Here, Gd3AsO3 has an ML-estimated average atomic volume of 17.60 Å³.
The ML-estimated volume per atom of La2Si3O9 is 13.55 Å³.
Right, the ML-estimated atomic volume Ω of AsH7CNO3 is 9.7 Å³/atom.
yeah NaNb2AsO8 has an ML-estimated atomic volume of 12.58 Å³ per atom
PdCuCsF5 has a room-temperature ML-estimated volume per atom of 17.39 Å³.
At room temperature the ML-estimated atomic volume of Pb4Nb6Sr3O26 is approximately 12.2 Å³.
At room temperature, RuTaGdO has an ML-estimated volume per atom of 15.80 Å³ per atom.
At ambient conditions the ML-estimated volume per atom of ScCaSbO5 is 12.7 Å³.
<!-- GaAg3P2 ML-estimated mean atomic volume: 18.97 Å³ -->
Recall: the ML-estimated volume per atom of Er3B2As2P3 is 19.24 Å³ per atom.
K8H4F4I2S [P-1]'s room-temperature ML-estimated volume per atom is 23.2 Å³.
ML-estimated average volume per atom of Cu2GaLaCa2O7 is 12.52 Å³ per atom at RT.